Calculated results with some random noise added

Task: estimate the approximate HSE06 result for a defect pair of a phosphorus antisite on the indium site and a phosphorus antisite on the indium site in InP (indium phosphide).
Answer: (2+/0) level relative to the valence band maximum 0.94 eV

Task: estimate the approximate HSE06 result for Hf on Al's site next to a vacancy of Al in α-Al2O3 [R-3c].
Answer: (+/0) level relative to the valence band maximum 0.75 eV

Task: estimate the approximate HSE06 result for a defect pair of the indium vacancy and magnesium incorporated on the indium sublattice in bixbyite In2O3 [Ia-3].
Answer: (−/3−) level relative to the valence band maximum 2.66 eV

Q: What does approximate HSE06 give for boron incorporated on the silicon sublattice in 3C-SiC?
A: The (0/−) level relative to the valence band maximum is 0.57 eV.

Q: What does approximate HSE06 give for a defect pair of the oxygen vacancy and nitrogen incorporated on the oxygen sublattice in cuprite (Cu2O)?
A: The (0/−) level relative to the valence band maximum is 1.46 eV.

Q: What does approximate HSE06 give for a defect pair of the fluorine interstitial and aluminum incorporated on the gallium sublattice in InGaZnO4 (indium gallium zinc oxide) [P2/m] (alloy in an ordered configuration) (remark: Al_Ga–F_i can rearrange into a lower defect)?
A: The (0/−) level relative to the valence band maximum is 0.94 eV.

Task: estimate the approximate HSE06 result for Se on Si's site next to a vacancy of Si in diamond cubic Si [Fd-3m].
Answer: (0/−) level relative to the valence band maximum 1.02 eV

Task: estimate the approximate HSE06 result for aluminum incorporated on the tin sublattice in cassiterite (SnO2).
Answer: (0/−) level relative to the valence band maximum 1.28 eV

Q: What does approximate HSE06 give for a defect pair of phosphorus incorporated on the nitrogen sublattice and manganese incorporated on the gallium sublattice in GaN (gallium nitride)?
A: The (0/−) level relative to the valence band maximum is 3.28 eV.

Task: estimate the approximate HSE06 result for a defect pair of sulfur incorporated on the oxygen sublattice and carbon incorporated on the oxygen sublattice in monoclinic HfO2 (remark: a level of C_O–S_O may be missing).
Answer: (2+/+) level relative to the valence band maximum 2.15 eV

Task: estimate the approximate HSE06 result for Al on Hf's site next to Ti on Hf's site in HfZrO4 [Pc] (an ordered alloy) (remark: Al_Hf–Ti_Hf can rearrange into a lower defect).
Answer: (0/−) level relative to the valence band maximum 0.46 eV

Q: What does approximate HSE06 give for a defect pair of the oxygen vacancy and the oxygen vacancy in Si2N2O [Cmc21]?
A: The (0/−) level relative to the valence band maximum is 5.6 eV.

Task: estimate the approximate HSE06 result for a defect pair of phosphorus incorporated on the silicon sublattice and phosphorus incorporated on the silicon sublattice in HfSiO4 [I41/amd] (remark: some electrons of P_Si–P_Si(-4) may be the host's own; P_Si–P_Si(-4) may not be converged; some electrons of P_Si–P_Si(-6) may be the host's own; P_Si–P_Si(-6) may not be converged; the host may rearrange around P_Si–P_Si(-6)).
Answer: (4−/6−) level relative to the valence band maximum 6.77 eV

Task: estimate the approximate HSE06 result for a defect pair of titanium incorporated on the zirconium sublattice and carbon incorporated on the oxygen sublattice in baddeleyite (ZrO2).
Answer: (4+/2+) level relative to the valence band maximum 2.65 eV

Task: estimate the approximate HSE06 result for a defect pair of titanium incorporated on the gallium sublattice and tin incorporated on the gallium sublattice in β-Ga2O3.
Answer: (2+/+) level relative to the valence band maximum 2.88 eV

Task: estimate the approximate HSE06 result for lithium incorporated on the magnesium sublattice in MgO (magnesium oxide).
Answer: (0/−) level relative to the valence band maximum 0.07 eV